Neural-network predictions for possibly hypothetical materials (not calculations):

(ZnO)0.65(SiO2)0.3(ZrO2)0.05 glass
functional: ML-r²SCAN with HSE06's shift
remark: a learned potential made the glass; this method failed a lab check
predicted Tauc band gap: 3.68 eV

(SiO2)0.675(B2O3)0.225(P2O5)0.099 glass
functional: ML-r²SCAN with HSE06's shift
remark: a learned potential made the glass; this method failed a lab check
predicted Tauc band gap: 7.96 eV

In22Hf10Te68 glass
functional: ML-r²SCAN with HSE06's shift
remark: a learned potential made the glass; this method failed a lab check
predicted Tauc band gap: 0.95 eV

Al0.78Ta0.22O1.147N0.382 glass
functional: ML-r²SCAN with HSE06's shift
remark: a learned potential made the glass; this method failed a lab check
predicted Tauc band gap: 4.10 eV

amorphous As53Sb8Ti10Te29
functional: ML-r²SCAN with HSE06's shift
remark: a learned potential made the glass; this method failed a lab check
predicted Tauc band gap: 0.77 eV

amorphous Ir70W25Zr5 oxide
functional: ML-r²SCAN with HSE06's shift
remark: a learned potential made the glass; this method failed a lab check
predicted Tauc band gap: 3.62 eV

(HfO2)0.495(SiO2)0.407(Lu2O3)0.099 glass
functional: ML-r²SCAN with HSE06's shift
remark: a learned potential made the glass; this method failed a lab check
predicted Tauc band gap: 5.87 eV

(Nb2O5)0.562(TiO2)0.438 glass
functional: ML-r²SCAN with HSE06's shift
remark: a learned potential made the glass; this method failed a lab check
predicted Tauc band gap: 4.11 eV